# Values estimated by a neural network for materials that may not exist (not simulated directly)

ML-DFT-r2SCAN run on Ba3NF3 (P21/m) finished: valence-band density-of-states effective mass = 8.7 mₑ
ML-r²SCAN+rVV10 run on Si16H8F2N2O2 (P21) finished: valence-band density-of-states effective mass = 2.56 mₑ
ML-DFT-r2SCAN run on Mn2Pb7Si6O21 (R32) finished: valence-band density-of-states effective mass = 12.8 mₑ
ML-r²SCAN+rVV10 run on Zn6Na3C4O16 (Pc) finished: valence-band density-of-states effective mass = 8.1 mₑ
ML-DFT-r2SCAN run on W2ThRa6O14 (P21212) finished: valence-band density-of-states effective mass = 7.8 mₑ
ML-r²SCAN+rVV10 run on Ag2CeTl2S4 (C2/m) finished: valence-band density-of-states effective mass = 2.75 mₑ
ML-DFT-r2SCAN run on TcCaO4Cl (C2/m) finished: valence-band density-of-states effective mass = 11.4 mₑ
ML-DFT-r2SCAN run on Sr4PdIr2O9 (P1) finished: valence-band density-of-states effective mass = 7.9 mₑ
ML-r²SCAN+rVV10 run on Mg3Cs2Se4 (P-1) finished: valence-band density-of-states effective mass = 3.70 mₑ
ML-r²SCAN+rVV10 run on S4H4O4 (P21/c) finished: valence-band density-of-states effective mass = 4.1 mₑ
ML-DFT-r2SCAN run on Ba4Mg2Al18O33 (P222) finished: valence-band density-of-states effective mass = 7.6 mₑ
ML-DFT-r2SCAN run on K4U3O16V2 (P21/m) finished: valence-band density-of-states effective mass = 7.0 mₑ
ML-r²SCAN+U run on LiBa4Np3O12 (R-3) finished: valence-band density-of-states effective mass = 11.4 mₑ
ML-DFT-r2SCAN run on YSO4I (C2/m) finished: valence-band density-of-states effective mass = 4.5 mₑ
ML-DFT-r2SCAN run on PdCdF6 (R-3) finished: valence-band density-of-states effective mass = 9.2 mₑ
ML-DFT-r2SCAN run on AgRbF4 (Immm) finished: valence-band density-of-states effective mass = 6.3 mₑ
ML-DFT-r2SCAN run on Cs3AgF6 (P-43m) finished: valence-band density-of-states effective mass = 25.8 mₑ
ML-DFT-r2SCAN run on VScCa2O6 (P-1) finished: valence-band density-of-states effective mass = 6.7 mₑ
ML-DFT-r2SCAN run on KPoNbTe3 (P21/m) finished: valence-band density-of-states effective mass = 2.37 mₑ
ML-DFT-r2SCAN run on B6P (R-3m) finished: valence-band density-of-states effective mass = 1.53 mₑ
ML-r²SCAN+rVV10 run on C14H10N4O6 (P21/c) finished: valence-band density-of-states effective mass = 8.4 mₑ
ML-r²SCAN+rVV10 run on ordered CdTe0.8Se0.2 (R3m) finished: valence-band density-of-states effective mass = 1.44 mₑ
ML-DFT-r2SCAN run on CdLi2B2O5 (C2/c) finished: valence-band density-of-states effective mass = 6.5 mₑ
ML-DFT-r2SCAN run on ordered MgSiAs1.5P0.5 (C2) finished: valence-band density-of-states effective mass = 0.59 mₑ
ML-r²SCAN+U run on YTe3O7Br (P21/c) finished: valence-band density-of-states effective mass = 3.07 mₑ
ML-DFT-r2SCAN run on Zn3BaO4 (I-42m) finished: valence-band density-of-states effective mass = 3.30 mₑ
ML-r²SCAN+rVV10 run on ICl3 (P-1) finished: valence-band density-of-states effective mass = 3.57 mₑ
ML-DFT-r2SCAN run on CoMgKH6 (Imma) finished: valence-band density-of-states effective mass = 23.5 mₑ
ML-DFT-r2SCAN run on PdLiNaF6 (P42nm) finished: valence-band density-of-states effective mass = 12.9 mₑ
ML-DFT-r2SCAN run on NbNa2O3 (C2/m) finished: valence-band density-of-states effective mass = 10.6 mₑ
ML-DFT-r2SCAN run on ZrIn3Na3Se8 (R-3m) finished: valence-band density-of-states effective mass = 3.11 mₑ
ML-r²SCAN+rVV10 run on C8H8F2CuNO2 (P-1) finished: valence-band density-of-states effective mass = 11.5 mₑ